Estimates from a network trained on simulations for real and hypothetical materials.

Crystal & Space group & Case & Method & Remark & Result \\
\hline
Rh₁₅Ni₄In₄Y₁₈Dy & P6₃/mmc & - & ML-r2SCAN & - & Drude plasma frequency 2.18 eV \\
Tl(0001) on AlF3(01−12) (rhombohedral trifluoride structure) & - & - & ML-r²SCAN+rVV10 & this method failed a lab check & interface separation energy 0.27 J m⁻² \\
gallium titanium nitride GaTi₄N₃ & P6₃/mmc & (101̄2) slab & ML-r2SCAN & - & work function Φ 3.26 eV \\
NaPN2 & I-42d & (001) surface, from the bulk band edges & ML-r2SCAN & - & ionization energy 5.61 eV \\
MnGaAlTe3Se & P1 & - & ML-HSE06 & - & formation energy from the elements -0.65 eV/atom \\
Mg-Zr-Fe compound Mg₂ZrFe₄ & I4/mmm & - & ML-r2SCAN & - & formation energy from the elements 0.09 eV/atom \\
Co₅₆W₂₈B₁₆ glass (at.%) & - & - & ML-r2SCAN & a learned potential made the glass; the modulus is about 15% above a fully relaxed glass's & Young modulus 208 GPa \\
Ir3Ge & I4/mcm & (101) surface & ML-r2SCAN & - & work function Φ 5.04 eV \\
(0001) Mn₄GeC₂As surface & P6̄m2 & - & ML-r2SCAN & - & work function Φ 5.18 eV \\
Tl(0001) on Sc2Si2O7(111) (thortveitite structure) & - & - & ML-r²SCAN+rVV10 & this method failed a lab check & interface separation energy 0.40 J m⁻² \\
Sb(0001) deposited on LaScO₃(010) & - & - & ML-r²SCAN+rVV10 & this method failed a lab check & interface separation energy 0.79 J m⁻² \\
fcc Cu(110)/rhombohedral CsICl₂(011̄2) stack, fit 2 & - & - & ML-r²SCAN+rVV10 & this method failed a lab check & work of separation per unit area 1.11 J m⁻² \\
matlockite-type NdOCl(001)/cubic Si(100) stack, fit 2 & - & - & ML-r²SCAN+rVV10 & this method failed a lab check & work of separation per unit area 0.36 J m⁻² \\
interface between crystalline Mo₃Pd and a-HfO₂ & - & - & ML-r2SCAN & a learned potential made the glass; this method failed a lab check & effective work function of the metal on the dielectric 4.10 eV \\
Si4ON5H & Cm & interstitial O, in the growth that favours it most & ML-r²SCAN with HSE06 band edges & further charges may be stable & midgap formation energy 3.57 eV \\
Ca5Fe5O14 & R-3m & - & ML-r2SCAN & - & predicted band gap 0.00 eV \\
interface between Co₃Re and a-ZrO₂ & - & - & ML-r2SCAN & a learned potential made the glass; this method failed a lab check & effective work function of the metal on the dielectric 4.37 eV \\
P-6m2 NbN(10-10) on P-3m1 HfSe2(0001) & - & - & ML-r²SCAN+rVV10 with HSE06 band edges & this method failed a lab check & n-SBH 0.77 eV \\
Sc-Ba-Os compound Sc₂Ba₂Os & I4/mmm & (001) slab & ML-r2SCAN & - & surface energy 0.23 J m⁻² \\
amorphous Fe₂₅Te₃₆Se₃₉ (at.%) & - & - & ML-r²SCAN with HSE06's shift & a learned potential made the glass; this method failed a lab check & predicted Tauc gap 1.03 eV \\
samarium ruthenium silicide SmRu₂Si₂ & P2₁/m & - & ML-r2SCAN & - & modulus of rigidity 68 GPa \\
interface between Sn and a-HfSiO₄ & - & - & ML-r2SCAN & a learned potential made the glass & unrelaxed interfacial separation energy per unit area 0.26 J m⁻² \\
WMg2 & P6222 & - & ML-r2SCAN & - & B0 90 GPa \\
aluminum zinc gallium phosphide Al₁₄ZnGaP₁₇ & Aem2 & - & ML-r2SCAN & - & electronic contribution to the dielectric constant from r2SCAN 7.94 \\
VSb₂ in contact with In₂AsP(001) & - & - & ML-r²SCAN with HSE06 band edges & this method failed a lab check & n-SBH 0.04 eV \\
copper chromium oxide Cu₂CrO₄ & I4₁/amd & (112) slab & ML-r²SCAN+U+rVV10 & - & ionization energy 6.28 eV \\
SnCaSi₂O₇ & C2 & - & ML-r2SCAN & - & direction-averaged phonon thermal conductivity of the isotopically pure crystal at room temperature from the Boltzmann transport equation with r2SCAN 4.0 W/m-K \\
magnesium cadmium arsenide MgCd₂As₂ & P3̄m1 & N dopant on an As site (NAs), optimal growth conditions for forming the defect & ML-r²SCAN with HSE06 band edges & further charges may be stable & midgap formation energy 1.90 eV \\
Ti₆₈Mo₂₄Mg₈ glass (at.%) & - & - & ML-r2SCAN & a learned potential made the glass; the modulus is about 15% above a fully relaxed glass's & Young modulus 92 GPa \\
LiSr₂AlRe₄P₈ & C2/c & - & ML-r2SCAN & - & optical dielectric constant 13.9 \\
amorphous Hf₀.₅₈Lu₀.₄₂O₁.₃₉₂N₀.₂₆₅ & - & - & ML-r²SCAN+rVV10 & a learned potential made the glass & mass density ρm 9.59 g cm⁻³ \\
RuAlSbS₂ & Pca2₁ & S self-interstitial (Sᵢ), optimal growth conditions for forming the defect & ML-r²SCAN+rVV10 with HSE06 band edges & further charges may be stable & midgap formation energy 2.97 eV \\